Approximate values from a learned model for materials that may not exist.

ML-DFT (r2SCAN) predicts that monoclinic Rb₂Mg₂Al(PO₄)₃ [C2] (remark: without LO-TO splitting) has an ω_max(Γ) of 1177 1/cm. ML-DFT (r2SCAN) gives triclinic Cu₆RhO₈ [P1̄] (remark: without LO-TO splitting) an ω_max(Γ) of 617 1/cm. ML-r²SCAN+rVV10 predicts that cubic Nb₂Zn₄Ag₂P₂Se₁₃ [Fm3̄m] (remark: without LO-TO splitting) has an ω_max(Γ) of 363 1/cm. ML-r²SCAN+U gives rhombohedral FrMn₂O(HPO₄)(PO₄) [R3m] (remark: without LO-TO splitting) an ω_max(Γ) of 2764 1/cm. ML-DFT (r2SCAN) predicts that monoclinic Li₂HfTe₃ [C2/m] (remark: without LO-TO splitting) has an ω_max(Γ) of 252 1/cm. ML-DFT (r2SCAN) gives hexagonal Pd₂P [P6̄2m] (remark: without LO-TO splitting) an ω_max(Γ) of 350 1/cm. ML-DFT (r2SCAN) predicts that monoclinic Sr₃Ga₃N₅ [C2/c] (remark: without LO-TO splitting) has an ω_max(Γ) of 701 1/cm. ML-r²SCAN+rVV10 gives Ga2S3 [Imm2] (remark: without LO-TO splitting) an ω_max(Γ) of 422 1/cm. ML-HSEsol gives monoclinic Ba₃Sn₂As₄ [C2/c] (remark: without LO-TO splitting) an ω_max(Γ) of 233 1/cm. ML-r²SCAN+U+rVV10 predicts that monoclinic Ti₃GeO₇ [P2₁/m] (remark: without LO-TO splitting) has an ω_max(Γ) of 861 1/cm. ML-r²SCAN+rVV10 gives orthorhombic Pb₃Sn₂Se₆ [Cmcm] (remark: without LO-TO splitting) an ω_max(Γ) of 177 1/cm. ML-r²SCAN+U gives orthorhombic MgFeO(AlO₃) [Pnma] (remark: without LO-TO splitting) an ω_max(Γ) of 786 1/cm.